Wherever a method is named below, the value is a machine-learned estimate of what it would give, not a calculation or measurement. Some random noise has been added.

[ML-estimated HSE06 hybrid DFT] The association energy for neutral pair from neutral constituents (positive = bound) for Co on Si's site next to interstitial W in ZrSiO4 (I41/amd) is 6.98 eV.
The ML-estimated HSE06 hybrid DFT data give the pair binding energy (neutral pair from neutral constituents, positive if bound) for the complex formed by the Nb interstitial and the W interstitial in α-tin monoxide as 0.4 eV.
The pair binding energy (neutral defects, positive = bound) that ML-estimated HSE06 hybrid DFT assigns to a Cr dopant on a Si site paired with C in an interstitial position in β-Si₃N₄ is 3.0 eV.
For reference, the ML-estimated HSE06 hybrid DFT binding energy Eb for neutral defects (positive if bound) for indium replacing silicon complexed with an interstitial scandium atom in 4H-carborundum (P6_3mc) is 3.2 eV.
For ruthenium in an interstitial position neighboring a substitutional antimony impurity at the oxygen site in tetragonal GeO2, the pairing energy for neutral defects (energy released on pairing) at the ML-estimated HSE06 hybrid DFT level of theory is 2.24 eV.
The short answer is that the ML-estimated HSE06 hybrid DFT association energy (energy released on pairing, with all species neutral) for the S adatom and an added vanadium atom on top of the layer on neighbouring sites in MoTe2 monolayer is 2.0 eV.
ML-estimated HSE06 hybrid DFT puts the binding energy for B occupying one W site next to the Ag adatom in WSe2 monolayer (remark: all defects neutral) at 2.12 eV.
With the ML-estimated HSE06 hybrid DFT functional, the binding energy (positive if they attract) (between neutral defects) for the Si(Sc)-O(i) complex in C-type Sc2O3 works out to 3.3 eV.
What does ML-estimated HSE06 hybrid DFT give for the pairing energy for neutral pair from neutral constituents (isolated defects minus complex) of a nearest-neighbor Sb_P–Si_P pair in InP? 0.2 eV.
Within the ML-estimated HSE06 hybrid DFT approximation, the binding energy (positive if they attract) (between neutral defects) for an aluminum self-interstitial next to a germanium-for-aluminum substitution (Al_i–Ge_Al) in rhombohedral perovskite LaAlO3 takes the value -0.3 eV.
Estimated binding energy for neutral defects (energy cost of separating the pair) for a vacancy of P next to interstitial Nb in zinc-blende GaP (F-43m) (ML-estimated HSE06 hybrid DFT): 2.62 eV.
Going by ML-estimated HSE06 hybrid DFT, the pair binding energy (positive if bound) for neutral pair from neutral constituents for As on Zn's site next to interstitial O in ZnTe (F-43m) should be 2.71 eV.
Density functional theory with ML-estimated HSE06 hybrid DFT puts the binding energy (positive if they attract) (between neutral defects) for a vacancy of Be next to Te on O's site in wurtzite BeO (P63mc) at 6.5 eV.
